Machine-learning estimates, not calculations

c-Si, Cr–Cr defect pair (Cr_i–Cr_i); estimated HSE06; binding energy (positive if they attract) (Cr_i(0) + Cr_i(+1) → Cr_i–Cr_i(+1)) 0.83 eV
4H-SiC [P63mc], Ag–F defect pair (Ag_C–F_i); estimated HSE06 (remark: shallow levels aren't counted); transition level above valence band (-1/-2) 1.92 eV